{"formula": "CsAl3SbIr2Pt2", "sg": "P42/n", "xc": "ML-r2SCAN+rVV10", "Young's modulus E [GPa]": 85}
{"formula": "AgAu2Pt3", "sg": "P-3m1, #164", "xc": "ML-DFT-r2SCAN", "Young's modulus E [GPa]": 132}
{"formula": "ThCu8", "sg": "I4/mmm", "xc": "ML-DFT-r2SCAN", "Young's modulus E [GPa]": 97}
{"formula": "LaGd3Y3BiO2", "sg": "Pnma", "xc": "ML-DFT-r2SCAN", "Young's modulus E [GPa]": 88}
{"formula": "BrK3O", "sg": "Pm-3m, #221", "xc": "ML-DFT-r2SCAN", "Young's modulus E [GPa]": 35.3}
{"formula": "In2Pb3S6", "sg": "C2/m, #12", "xc": "ML-r2SCAN+rVV10", "Young's modulus E [GPa]": 61}
{"formula": "B2CaFe8Ti", "sg": "P6/mmm, #191", "xc": "ML-DFT-r2SCAN", "Young's modulus E [GPa]": 205}
{"formula": "Al3Pt2Si", "sg": "R3m, #160", "xc": "ML-DFT-r2SCAN", "Young's modulus E [GPa]": 118}